crystal, space group, theory, Θ_D [K]
Ba8GePt3, "R-3m, #166", ML-r²SCAN+rVV10, 102
Sr2Ca2Mg intermetallic, "I4/mmm, #139", ML-DFT (r2SCAN), 191
lanthanum manganese nitride La9Mn2N8, "C2/m, #12", ML-DFT (r2SCAN), 347
lanthanum silver gold silicide La2AgAuSi2, "P-6m2, #187", ML-DFT (r2SCAN), 283
IrPt intermetallic, "C2/m, #12", ML-DFT (r2SCAN), 329
LaMnRhSi2, P-4m2, ML-DFT (r2SCAN), 424
Ge2Si4Ta3, "P-62m, #189", ML-DFT (r2SCAN), 422
La5Y4Sn3Ru intermetallic, "I4mm, #107", ML-DFT (r2SCAN), 217
La2FeNiZn4, Amm2, ML-DFT (r2SCAN), 247
sodium boride Na3B20, "Cmmm, #65", ML-DFT (r2SCAN), 995
Bi2Se6Te, "C2, #5", ML-r²SCAN+rVV10, 156
CaRu2Ni10 intermetallic, "Cmcm, #63", ML-DFT (r2SCAN), 442